Machine-learning estimates for materials that may not exist (not simulated directly):

Task: estimate the ML-r2SCAN+rVV10 result for Rb3Sr4S4F5 [P-1, No. 2].
Answer: mean electron mass 1.33 m_e

Q: What does ML-r2SCAN+rVV10 give for amorphous Fe98Al2 oxynitride with 18% N (remark: a learned potential made the glass)?
A: The formation energy is -1.57 eV/atom.

Task: estimate the ML model of a dielectric-dependent hybrid + SOC result for the interface of β-AlInxGa1−xO3 (x = 0.5) with β-Al1.25In0.25Ga0.5O3, coherently strained to (−201)-oriented β-AlIn0.25Ga0.75O3 (remark: this method failed a lab check).
Answer: electron barrier from the first layer into the second 0.48 eV

Q: What does ML-r2SCAN, quasi-harmonic to first order give for YRh3Si7 [R-3c, No. 167]?
A: The mean linear thermal expansion at 300 K by r2SCAN is 7.7 10⁻⁶/K.

Task: estimate the ML-r2SCAN with HSE06 band edges result for a Be-on-Sr antisite defect in Sr3Be5ZnAs6 [P31m, No. 157] (remark: further charges may be stable).
Answer: transition level above valence band (+1/0) 0.01 eV

Q: What does ML-r2SCAN with hybrid band edges give for a-Nb2Zr2O9/MoTe2 monolayer (remark: a learned potential made the glass; this method failed a lab check)?
A: The electron barrier is 0.26 eV.

Q: What does ML-r2SCAN give for a (10-10)-oriented surface of DyPdIn [P-62m, No. 189]?
A: The surface energy is 1.32 J/m2.

Q: What does ML-r2SCAN give for Mg-doped Ag at 500 K?
A: The free energy of segregation to grain boundaries is -0.14 eV.